Within ML-r2SCAN+rVV10, a-Ti0.67Ta0.21Nb0.12O2.165 (remark: a learned potential made the glass) is found to have a ΔEf of -3.2 eV per atom.

Within ML-r2SCAN with HSE06 band edges, ZnO (000-1) contacted by Re2P (remark: this method failed a lab check) is found to have a Schottky barrier height for electrons of 0.3 eV.

tetragonal ordered MgSn0.5Si0.5Sb2 (I-4) was studied in ML-r2SCAN (remark: without LO-TO splitting), where its maximum zone-center phonon frequency (no LO-TO splitting) equals 327 1/cm.

Within ML-r2SCAN, rhombohedral YScB2N4 (R-3m) is found to have a Tr(κL)/3 of the isotopically pure material at 300 K (BTE, r2SCAN functional) of 21 W/mK.